Machine-learning estimates, not calculations

* Nb$_5$Se$_4$(110)/Ta$_5$B$_6$(010) interface: ML-r²SCAN+rVV10 work of separation 2.26 J/m²
* scheelite-type LiYF$_4$(112)/Ir(111) interface: ML-r²SCAN+rVV10 (remark: this method failed a lab check: a work of adhesion's change between two substrates) work of separation 0.54 J/m²
* YGe$_3$(010)/Ti$_5$Si$_3$(10$\bar{1}$0) interface: ML-r²SCAN+rVV10 work of separation 3.32 J/m²
* Pt(111)/Bi$_4$Si$_3$O$_{12}$(100) interface: ML-r²SCAN+rVV10 (remark: this method failed a lab check: work of separation) work of separation 1.26 J/m²
* WC(11$\bar{2}$0)/SiTe$_2$(0001) interface: ML-r²SCAN+rVV10 work of separation 1.83 J/m²
* TiAl(001)/SiO$_2$(100) [P4$_1$2$_1$2] interface: ML-r²SCAN+rVV10 (remark: this method failed a lab check: work of separation) work of separation 3.25 J/m²
* Pm-3n Mo3Ge(100) on Fm-3m Al(100): ML-r²SCAN+rVV10 work of separation 3.82 J/m²
* P4/mmm CoPt(100) on R-3c MgCO3(10-14): ML-r²SCAN+rVV10 (remark: this method failed a lab check: work of separation) work of separation 0.62 J/m²
* Ni$_2$In$_3$(0001)/TaB$_2$(10$\bar{1}$1) interface: ML-r²SCAN+rVV10 work of separation 1.88 J/m²
* MnS(100)/Cu$_3$VS$_4$(110) interface: ML-r²SCAN+rVV10 work of separation 0.77 J/m²
* CaZn$_2$As$_2$(0001)/AlF$_3$(01$\bar{1}$2) interface: ML-r²SCAN+rVV10 work of separation 0.32 J/m²
* ScAl$_3$(111)/InGaP$_2$(100) [zincblende (110)] interface: ML-r²SCAN+rVV10 (remark: this method failed a lab check: work of separation) work of separation 1.52 J/m²
* Ti$_2$O(01$\bar{1}$1)/NbSb$_2$(001) interface: ML-r²SCAN+rVV10 work of separation 2.79 J/m²
* Ir$_3$Ge$_7$(100)/Ba$_2$PbO$_4$(001) interface: ML-r²SCAN+rVV10 (remark: this method failed a lab check: work of separation) work of separation 1.72 J/m²
* AlAs(110)/Ca$_2$SiO$_4$(100) interface: ML-r²SCAN+rVV10 work of separation 0.7 J/m²
* LaRu$_2$(111)/Cu(111) interface: ML-r²SCAN+rVV10 work of separation 2.54 J/m²
* scheelite-type BaWO$_4$(101)/Pt(111) interface: ML-r²SCAN+rVV10 (remark: this method failed a lab check: a work of adhesion's change between two substrates) work of separation 0.63 J/m²
* BaSnO$_3$(110)/cubic GeTe(110) interface: ML-r²SCAN+rVV10 work of separation 1.34 J/m²
* Al(110)/TiO$_2$(112) [I4$_1$/amd] interface: ML-r²SCAN+rVV10 (remark: this method failed a lab check: work of separation) work of separation 1.31 J/m²
* TiO(20$\bar{1}$)/VN(100) interface: ML-r²SCAN+rVV10 work of separation 3.36 J/m²
* I41/amd Sn(101) on R-3 BiI3(0001): ML-r²SCAN+rVV10 (remark: this method failed a lab check: work of separation) work of separation 0.3 J/m²
* Si(100)/CdCN$_2$(11$\bar{2}$0) interface: ML-r²SCAN+rVV10 work of separation 1.63 J/m²
* NiMnSb(100)/HfH$_2$(101) interface: ML-r²SCAN+rVV10 work of separation 2.59 J/m²
* CoS$_2$(100)/CrO$_2$(100) interface: ML-r²SCAN+rVV10 work of separation 0.49 J/m²
* Ti$_9$Se$_2$(100)/Cs$_2$PbCl$_6$(110) interface: ML-r²SCAN+rVV10 (remark: this method failed a lab check: work of separation) work of separation 2.55 J/m²
* ZnSiO$_3$(110)/Sm$_2$O$_2$Te(103) interface: ML-r²SCAN+rVV10 work of separation 1.1 J/m²
* Y$_2$C$_3$(100)/NiAl(110) interface: ML-r²SCAN+rVV10 work of separation 1.98 J/m²
* cubic CuI(110)/CuScS$_2$(11$\bar{2}$0) interface: ML-r²SCAN+rVV10 work of separation 0.49 J/m²
* Nb(111)/Ta$_2$Ni(101) interface: ML-r²SCAN+rVV10 work of separation 5.27 J/m²
* R-3m Bi4Se3(0001) on R-3m RbHoSe2(0001): ML-r²SCAN+rVV10 (remark: this method failed a lab check: work of separation) work of separation 0.28 J/m²
* Cu$_2$SnTe$_3$(010)/CrSi$_2$(10$\bar{1}$0) interface: ML-r²SCAN+rVV10 (remark: this method failed a lab check: work of separation) work of separation 1.83 J/m²
* Pd(111)/PdTe(10$\bar{1}$0) interface: ML-r²SCAN+rVV10 work of separation 2.27 J/m²